Learned estimates of DFT results for real and hypothetical materials (not calculations):

amorphous hafnium zirconium silicon aluminum oxynitride (Hf0.69Zr0.16Si0.09Al0.06O0.788N0.788) by ML-r2SCAN+rVV10 (remark: a learned potential made the glass) -> formation energy -2.59 eV/atom
a-As–S (23 at.% As and 77 at.% S) by ML-r2SCAN+rVV10 (remark: a learned potential made the glass) -> formation energy 0.02 eV/atom
amorphous Bi52Al48 oxide by ML-r2SCAN+rVV10 (remark: a learned potential made the glass) -> formation energy -2.22 eV/atom
a-Si0.6Al0.23Na0.17Ox by ML-r2SCAN+rVV10 (remark: a learned potential made the glass) -> formation energy -2.97 eV/atom
amorphous boron oxide by ML-r2SCAN+rVV10 (remark: a learned potential made the glass) -> formation energy -2.56 eV/atom
a-BLaOx (B:La = 67:33) by ML-r2SCAN+rVV10 (remark: a learned potential made the glass) -> formation energy -3.04 eV/atom
amorphous Ti84Bi8Zr8 oxide by ML-r2SCAN+rVV10 (remark: a learned potential made the glass) -> formation energy -3.21 eV/atom
amorphous Sn62In18Ge13Zn7 oxide by ML-r2SCAN+rVV10 (remark: a learned potential made the glass) -> formation energy -1.74 eV/atom
amorphous Al86La9Y5 oxynitride with 50% N by ML-r2SCAN+rVV10 (remark: a learned potential made the glass) -> formation energy -2.31 eV/atom
a-Bi0.52Sr0.45Sc0.03Ox by ML-r2SCAN+rVV10 (remark: a learned potential made the glass) -> formation energy -2.06 eV/atom
a-Ca–B (31 at.% Ca and 69 at.% B, ρ = 3.434 g/cm³) by ML-r2SCAN+rVV10 (remark: a learned potential made the glass) -> formation energy 0.07 eV/atom
amorphous Ca63Sn28Ba9 oxide by ML-r2SCAN+rVV10 (remark: a learned potential made the glass) -> formation energy -2.66 eV/atom
a-Bi0.65Ti0.26Si0.09Ox by ML-r2SCAN+rVV10 (remark: a learned potential made the glass) -> formation energy -2.07 eV/atom
amorphous Sn60Zr40 oxide by ML-r2SCAN+rVV10 (remark: a learned potential made the glass) -> formation energy -2.50 eV/atom
a-Zr–Sn–Zn–Se (26 at.% Zr, 23 at.% Sn, 17 at.% Zn and 34 at.% Se) by ML-r2SCAN+rVV10 (remark: a learned potential made the glass) -> formation energy -0.57 eV/atom
amorphous lanthanum aluminum hafnium germanium oxynitride (La0.56Al0.24Hf0.17Ge0.03O1.184N0.278) by ML-r2SCAN+rVV10 (remark: a learned potential made the glass) -> formation energy -3.15 eV/atom
amorphous Si37Pb28Ba22Te13 oxide by ML-r2SCAN+rVV10 (remark: a learned potential made the glass) -> formation energy -2.41 eV/atom
a-Zn0.6W0.22Ga0.18Ox by ML-r2SCAN+rVV10 (remark: a learned potential made the glass) -> formation energy -1.87 eV/atom
amorphous Co60Fe22B18 by ML-r2SCAN meta-GGA (remark: a learned potential made the glass) -> formation energy 0.03 eV/atom
amorphous In61Si28Ga11 oxide by ML-r2SCAN+rVV10 (remark: a learned potential made the glass) -> formation energy -2.17 eV/atom
a-Te0.75Ga0.15La0.1Ox by ML-r2SCAN+rVV10 (remark: a learned potential made the glass) -> formation energy -1.47 eV/atom
a-TiScOx (Ti:Sc = 83:17) by ML-r2SCAN+rVV10 (remark: a learned potential made the glass) -> formation energy -3.39 eV/atom
amorphous Zn67Ta33 oxide by ML-r2SCAN+rVV10 (remark: a learned potential made the glass) -> formation energy -2.25 eV/atom
amorphous Si89Co11 oxynitride with 29% N by ML-r2SCAN+rVV10 (remark: a learned potential made the glass) -> formation energy -2.24 eV/atom